Approximate values from a learned model (not first-principles results)

We ran ML-r²SCAN+rVV10 with HSE06 band edges on a film of tetragonal GeO2(100) on As2Te3(001), fit 2 and found that its valence offset (film less substrate) is -3.80 eV.